Compound  Space group  Case  Method  Remark  Result
FeMnTi4O8  #76  -  ML-r2SCAN+U  -  bulk modulus 178 GPa
NaCuAl4  Cmcm  -  ML-DFT (r2SCAN)  -  plasma energy in r2SCAN 5.50 eV
W2HfO8  #8  (001)-oriented surface  ML-DFT (r2SCAN)  -  ionization potential 9.12 eV
a-SnO2-MgO-Nb2O5 (molar ratio 68.5:22.8:8.7)  -  -  ML-DFT (r2SCAN)  a learned potential made the glass  static dielectric constant 15.2
Na3AgO2(011)/Si(110) heterointerface, lattice match 2  -  -  ML-r2SCAN+rVV10 with HSE06 band edges  -  valence offset (film less substrate) -0.69 eV
CsPdSb2  Cmcm  (001) surface  ML-r2SCAN+rVV10  -  surface energy 0.43 J/m²
Nb2Mn2LaLi3O12  #201  -  ML-hybrid DFT (HSE06)  without LO-TO splitting  top optical phonon 838 cm⁻¹
a-SiO2/(Mo,Ce)Ox/a-HfO2 (Mo:Ce = 75:25 in the interlayer)  -  -  ML-DFT (r2SCAN)  a learned potential made the glass; this method failed a lab check; the HfO2 is largely crystalline  threshold shift -0.395 V
Ti2InN2  #129  (001)-oriented surface  ML-DFT (r2SCAN)  -  work function 3.83 eV
TiMgN2  #123  -  ML-DFT (r2SCAN)  -  bulk modulus 229 GPa
a-In2O3-ZnO-SiO2 (molar ratio 39.9:39.2:21)  -  -  ML-r2SCAN+rVV10  a learned potential made the glass  Young's modulus 98 GPa
Rh3Ti4  Pnma  -  ML-DFT (r2SCAN)  without LO-TO splitting  top optical phonon 305 cm⁻¹
WGe2  C2/m  (112) surface  an ML model of the study of adsorption in HSE06 (starting from r2SCAN's structures)  -  adsorption energy of N by HSE06 -0.62 eV
amorphous Mg44As42Ga14 oxide  -  -  ML-DFT (r2SCAN)  a learned potential made the glass  formation energy -2.42 eV/atom
GaGeCN  #156  -  ML-DFT (r2SCAN)  -  static permittivity 10.4
Bi2PbSrK2  #121  -  ML-r2SCAN+rVV10  -  hole mass 0.53 m_e
AgRa2IO6  #225  -  ML-DFT (r2SCAN)  without LO-TO splitting  top optical phonon 658 cm⁻¹
Mn6Sc8Dy4C15  #6  -  ML-DFT (r2SCAN)  -  bulk modulus 135 GPa
Al3Mn deposited on SiO2  -  -  ML-DFT (r2SCAN)  a learned potential made the glass; this method failed a lab check  effective work function 3.91 eV
In2GeS4  Pnma  V on In's site, in the growth that favours it most  ML-r2SCAN with HSE06 band edges  further charges may be stable  formation energy with Fermi level in mid gap 0.53 eV
TaSrSbO6  #163  -  ML-hybrid DFT (HSE06)  -  electronic permittivity 3.39
AgGeH6  #2  (120)-oriented surface  ML-r2SCAN+U  -  surface energy 0.09 J/m²
Ti2AlN(0001)/Zn2SnO4(001) [spinel (100)] stack  -  -  ML-r2SCAN+rVV10  this method failed a lab check  work of separation 3.99 J/m²
RhNiLa2O6  #14  -  ML-DFT (r2SCAN)  -  mean electron mass 4.6 electron masses
GaP  #216  copper-for-gallium substitution  an ML model of the study of a defect (r2SCAN, against HSE06's band edges, with one trapped carrier's self-interaction removed)  further charges may be stable  defect's formation energy in mid-gap, under the growth that favours it 0.79 eV
KTlH2F4  #97  -  ML-DFT (r2SCAN)  -  energy of formation -2.12 eV per atom
Au(001) on ZrSi(210) (FeB structure)  -  -  ML-r2SCAN+rVV10  this method failed a lab check  work of separation 2.78 J/m²
ReRbF6  #166  oxygen-for-fluorine substitution  ML-DD-RSH-CAM  further charges may be stable  transition level above valence band (0/-1) 4.54 eV
PbPd2Nd  #62  -  ML-DFT (r2SCAN)  -  resistivity at 300 K 81 μΩ cm
Al0.25Ga0.75As0.8125P0.1875/AlAs heterojunction, coherently strained to (001)-oriented In0.4375Al0.5625P  -  -  ML-HSE06 + SOC  this method failed a lab check  hole barrier from the first layer into the second 0.37 eV
TiCr2Sb  #216  Vac_Cr migration, path: the easiest  ML-r2SCAN on a learned potential's paths  -  migration barrier 1.24 eV
Zr  #194  dilute-limit Si incorporation  ML-DFT (r2SCAN)  -  heat of solution from its element -0.98 eV